Estimated by a model fitted to DFT

formula & method & remark & work per unit area to separate the interface into two free surfaces [J/m^2] \\
\hline
body-centered cubic Mo (110)/orthorhombic Ge2ON2 (100) stack & surrogate r2SCAN+rVV10 & this method failed a lab check: work of separation & 3.38 \\
NaCl-type LaBi (100)/hexagonal NbAu2 (10-10) stack & surrogate r2SCAN+rVV10 & - & 2.45 \\
Pa-3 CuS2(100) on Pa-3 PtP2(100) & surrogate r2SCAN+rVV10 & this method failed a lab check: work of separation & 1.25 \\
P-3m1 PdTe2(0001) on R-3m Bi(0001) & surrogate r2SCAN+rVV10 & - & 0.46 \\
rhombohedral Ni3S2 (10-11)/tetragonal SrNb4O6 (001) stack & surrogate r2SCAN+rVV10 & - & 1.69 \\
tetragonal SrO2 (001)/cubic LiCl (100) stack & surrogate r2SCAN+rVV10 & - & 0.72 \\
orthorhombic Ru5Si3 (100)/orthorhombic FeSi2 (010) stack & surrogate r2SCAN+rVV10 & this method failed a lab check: work of separation & 4.18 \\
tetragonal TiAlN2 (110) [rock salt (100)]/D0a Cu3Al (021) stack & surrogate r2SCAN+rVV10 & - & 1.61 \\
orthorhombic Pt2Ge3 (100)/cubic SiC2N4 (110) stack & surrogate r2SCAN+rVV10 & this method failed a lab check: work of separation & 0.5 \\
cubic LaNi2 (100)/orthorhombic MoP2 (010) stack & surrogate r2SCAN+rVV10 & - & 3.19 \\
orthorhombic NiSi (001)/orthorhombic GeF2 (100) stack & surrogate r2SCAN+rVV10 & this method failed a lab check: work of separation & 1.12 \\
bct In (101)/rhombohedral Sb (0001) stack & surrogate r2SCAN+rVV10 & - & 0.5 \\